Formula, Theory, Remark, Hole barrier from the first layer into the second [eV]
"Al₀.₈₁₂₅Ga₀.₁₈₇₅As₀.₀₆₂₅Sb₀.₉₃₇₅–GaSb heterointerface, strained to InAs₀.₇₅P₀.₂₅ (110)", ML-HSE06+SOC, this method failed a lab check, -0.40
AlAs/In0.375Ga0.625P on GaAs(001), ML-HSE06+SOC, this method failed a lab check, -0.12